At the ML-r2SCAN level, Co₂FeNi₄Sc₁₂ (space group Pm) shows a bulk over shear modulus of 2.9.
At the ML-r2SCAN level, Pd₄Sb₄Sr₃ (space group Immm) shows a bulk over shear modulus of 2.7.
At the ML-r2SCAN+U+rVV10 level, C₄H₂₀MnGd₄O₁₈V₆ (space group P-1) shows a bulk over shear modulus of 1.9.
At the ML-r2SCAN level, Mo₄Rh₁₅Ru₁₂V₈ (space group Cmcm) shows a bulk over shear modulus of 2.0.
According to ML-r2SCAN, ZrRuIrAg (space group F-43m) has a bulk over shear modulus of 2.9.
At the ML-r2SCAN+rVV10 level, Al6In2Cu7Sb (space group Imma) shows a bulk over shear modulus of 2.3.
According to ML-r2SCAN, TaW₂ (space group I4/mmm) has a bulk over shear modulus of 2.2.
According to ML-r2SCAN, Al₄Co₃OTi₈ (space group P-3m1) has a bulk over shear modulus of 1.9.